{"formula": "CoFe2Te3", "sg": "Pmmn", "case": "(001) surface plane", "xc": "ML-r²SCAN", "IP [eV]": 4.83}
{"formula": "In0.1875Al0.8125As/Al0.5Ga0.5As0.375P0.625 interface (substrate: InP(001))", "xc": "ML-HSE06+SOC", "remark": "this method failed a lab check", "VBO (In0.1875Al0.8125As relative to Al0.5Ga0.5As0.375P0.625) [eV]": -0.13}